# Learned estimates of DFT results for materials that may not exist

With ML-RPBE, we obtain for a (101)-oriented surface of Sr-Mg-In compound Sr<sub>3</sub>MgIn<sub>2</sub> (space group P4/mmm) an adsorption energy of H by RPBE of -0.4 eV. With ML-DFT (r2SCAN), we obtain for YCu5 on CdTe(001) an interface energy of 0.1 J/m². With ML-HSE06+SOC, we obtain for the In<sub>0.4375</sub>Al<sub>0.25</sub>Ga<sub>0.3125</sub>As<sub>0.375</sub>P<sub>0.625</sub>/Al<sub>0.125</sub>Ga<sub>0.875</sub>As heterojunction, coherently strained to (001)-oriented GaP (remark: this method failed a lab check) an electron barrier from the first layer into the second of 0.2 eV. With ML-DFT (r2SCAN), we obtain for the lithium silver cobalt oxide LiAgCo<sub>2</sub>O<sub>4</sub> (space group P-3m1) (temperature: 300) a mean lattice thermal conductivity with one isotope of each element at 300 K by the Boltzmann equation in r2SCAN of 45 W/(m K). With ML-HSE06+SOC, we obtain for the In<sub>0.375</sub>Ga<sub>0.625</sub>As<sub>0.8125</sub>Sb<sub>0.1875</sub>/InP heterojunction, coherently strained to (001)-oriented InP<sub>0.875</sub>Sb<sub>0.125</sub> (remark: this method failed a lab check) an electron barrier from the first layer into the second of 0.3 eV. Calculations on the point defect Mg<sub>Ga</sub> in gallium aluminum nitride Ga<sub>3</sub>AlN<sub>4</sub> (space group Pm) (in the growth limit that most favours this defect) with ML-r²SCAN with HSE06 band edges (remark: further charges may be stable) yield a formation energy with Fermi level in mid gap of 0.7 eV. With ML-r²SCAN+D3, we obtain for non-crystalline GaSiAsSe (atomic ratio Ga:Si:As:Se = 7:15:13:65) (remark: a learned potential made the glass) a formation energy of -0.3 eV/atom. With ML-r²SCANh, we obtain for KAgS2O7 (space group C2/m) a static dielectric constant of 7. Calculations on C<sub>5</sub>H<sub>9</sub>CuNO<sub>5</sub> (space group P-1) with ML-r²SCAN and r²SCAN+rVV10 yield a static dielectric constant of 4.4. With ML-r²SCAN, quasi-harmonic to first order, we obtain for FeC2 (space group I4/mmm) a mean linear thermal expansion at 300 K by r2SCAN of 7 10⁻⁶/K. With ML-r²SCAN+rVV10, we obtain for V<sub>8</sub>P<sub>12</sub>I<sub>6</sub>Cl<sub>4</sub>O<sub>15</sub> (space group P-1) an electron effective mass of 11 electron masses. Calculations on the Rh-Cu-Pt compound RhCuPt (space group P4mm) with ML-DFT (r2SCAN) yield a bulk modulus of 234 GPa. Calculations on the potassium radium sodium oxide K<sub>2</sub>RaNa<sub>2</sub>O<sub>4</sub> (space group P2<sub>1</sub>/m) with ML-DFT (r2SCAN) yield a shear modulus of 21 GPa. With ML-r²SCAN+rVV10, we obtain for Cs<sub>2</sub>NiH<sub>12</sub>C<sub>10</sub> (space group P-3m1) a predicted band gap of 1.1 eV. Calculations on Zr on Sm's site in CsSm(CO3)2 (space group C2/c) with ML-DD-RSH-CAM (remark: further charges may be stable; 4f levels left out) yield a transition level above valence band (+1/0) of 6.0 eV. Calculations on Y<sub>8</sub>Zn<sub>8</sub>Te<sub>3</sub>Se (space group Imm2) with ML-r²SCAN+rVV10 yield a bulk modulus of 71 GPa. Calculations on C<sub>7</sub>H<sub>5</sub>ClN<sub>4</sub>O (space group P2<sub>1</sub>/c) with ML-r²SCAN+rVV10 yield an electron effective mass of 5 electron masses. With ML-DFT (r2SCAN), we obtain for NH<sub>4</sub>AlGeO<sub>4</sub> (space group Cc) (for T = 300 K) an isotopically pure lattice thermal conductivity of 6 W/(m K). With ML-DFT (r2SCAN), we obtain for RbY2CuSe4 (space group Cmcm) a shear modulus of 29 GPa. With ML-DFT (r2SCAN), we obtain for a (11-20)-oriented surface of zinc scandium gallium oxide ZnScGaO<sub>4</sub> (space group R3m) (from the bulk band edges) an ionization energy of 6.1 eV. Calculations on a (110)-oriented surface of Y-Zr-Be compound YZr<sub>7</sub>Be<sub>16</sub> (space group I4<sub>1</sub>/amd) with ML-DFT (r2SCAN) yield a surface energy of 2.1 J/m². With ML-hybrid DFT (HSE06), we obtain for the francium sodium platinum antimonide Fr<sub>3</sub>NaPt<sub>2</sub>Sb<sub>4</sub> (space group Amm2) a predicted band gap of 1.1 eV. With ML-r²SCAN+rVV10, we obtain for 1L α-In<sub>2</sub>Se<sub>3</sub> (tetrahedral In down) on a Bi(0001) electrode a unrelaxed work of separation of 0.2 J/m². Calculations on Tc and Te on each other's sites in Tc<sub>3</sub>Ge<sub>10</sub>Te<sub>10</sub>S<sub>16</sub> (space group P-1) (charge: 0) with ML-r²SCAN+rVV10 yield an energy to exchange two nearby atoms of 3.4 eV.